Within ML-HSE06+D3, Ag<sub>3</sub>As in P1, no. 1 is found to have an estimated band gap of 0.00 eV.
Within ML-HSE06, RaSrSF in Pcca is found to have an estimated band gap of 0.00 eV.
Within ML-HSE06, Ca<sub>2</sub>CoRuO<sub>6</sub> in P2<sub>1</sub>2<sub>1</sub>2<sub>1</sub>, no. 19 is found to have an estimated band gap of 1.97 eV.
Si(PO4)(OH) in P21/c was studied in ML-HSE06, where its estimated band gap equals 8.05 eV.
Ca<sub>5</sub>Ga<sub>2</sub>P<sub>6</sub> in Pbam, no. 55 was studied in ML-DD-RSH-CAM with spin-orbit coupling, where its estimated band gap equals 1.01 eV.
Sr<sub>2</sub>BAlSe<sub>5</sub> in Immm, no. 71 was studied in ML-HSE06, where its estimated band gap equals 1.72 eV.
Rb<sub>6</sub>Th<sub>2</sub>SbBrF<sub>16</sub> in P-1, no. 2 was studied in ML-HSE06, where its estimated band gap equals 5.62 eV.
C<sub>3</sub>H<sub>9</sub>Cl<sub>3</sub>GaOP in Cc, no. 9 was studied in ML-HSE06, where its estimated band gap equals 6.58 eV.
Na<sub>3</sub>Sn<sub>3</sub>N<sub>5</sub> in Cm, no. 8 was studied in ML-HSE06, where its estimated band gap equals 1.51 eV.
Ga2 In5 Lu1 P8 in I-4m2 was studied in ML-HSE06, where its estimated band gap equals 1.62 eV.
Within ML-HSE06, K<sub>3</sub>NaTl<sub>4</sub>Br<sub>8</sub> in R-3m, no. 166 is found to have an estimated band gap of 3.83 eV.
NbCoSe<sub>6</sub> in I222, no. 23 was studied in ML-HSE06, where its estimated band gap equals 1.06 eV.